Output of a DFT surrogate for possibly hypothetical materials (not calculations)

Ba2B (P-6m2), (0001) surface
functional: an ML model of the study of adsorption in HSE06+D4 (starting from r2SCAN's structures)
O* adsorption energy ΔE_ads (hybrid DFT, HSE06+D4): -2.26 eV

YRhP (Pnma, No. 62), (112) slab
functional: ML-RPBE
DFT (RPBE) adsorption energy for H*: -0.53 eV

ScMgNi4 (F-43m, No. 216), (100) slab
functional: ML-BEEF-vdW, on RPBE's structures
BEEF-vdW nitrogen adsorption energy E_ads: -0.54 eV

Ba2Ir3O8 (C2/m, No. 12), (100) slab
functional: ML-RPBE
DFT (RPBE) adsorption energy for Cl*: -1.38 eV

W4Si3 (P6/mmm, No. 191), (10-11) slab
functional: ML-BEEF-vdW, on RPBE's structures
BEEF-vdW sulfur adsorption energy E_ads: -2.04 eV

CoPt (P3121), (01-12) surface
functional: an ML model of the study of adsorption in HSE06 (starting from r2SCAN's structures)
energy of hydrogen adsorption with the Heyd–Scuseria–Ernzerhof (HSE06) functional: -0.59 eV

Y2MoN3 (Pmc2_1, No. 26), (021) slab
functional: an ML model of the study of adsorption in HSE06+D4 (starting from r2SCAN's structures)
O* adsorption energy ΔE_ads (hybrid DFT, HSE06+D4): -2.34 eV

Sn5GaAs4 (Cmcm, No. 63), (110) slab
functional: ML-RPBE
DFT (RPBE) adsorption energy for H*: 0.15 eV

TaB4 (P4/mbm, No. 127), (100) slab
functional: ML-RPBE
DFT (RPBE) adsorption energy for O*: -1.59 eV

ZrPd3 (Pm-3m, No. 221), (111) slab
functional: ML-RPBE
DFT (RPBE) adsorption energy for O*: -0.25 eV

Sn16Te8SeS7 (Cm, No. 8), (001) slab
functional: an ML model of the study of adsorption in HSE06+D4 (starting from r2SCAN+rVV10's structures)
S* adsorption energy ΔE_ads (hybrid DFT, HSE06+D4): 0.38 eV

Mg4Zn6Cu2Sn13 (R-3m, No. 166), (10-17) slab
functional: ML-RPBE
DFT (RPBE) adsorption energy for H*: 0.18 eV